Machine-learning estimates for possibly hypothetical materials (not simulated directly):

ML-r2SCAN run on LiHf2N6 [Pa-3] finished: bulk modulus = 132 GPa
ML-r2SCAN+rVV10 run on a-Ta0.69Bi0.17Hf0.14O2.26 (remark: a learned potential made the glass) finished: Young's modulus = 89 GPa
ML-r2SCAN+rVV10 run on cubic Cu(111)/cubic KZnF3(100) interface (remark: this method failed a lab check) finished: work of separation = 0.83 J/m²
an ML model of a dielectric-dependent hybrid + spin-orbit coupling run on Ca0.5Sr0.5HfO3/KNb0.25Ta0.75O3 interface (substrate: Sr0.5Ca0.5HfO3(001)) (remark: this method failed a lab check) finished: electron barrier from the first layer into the second = -2.67 eV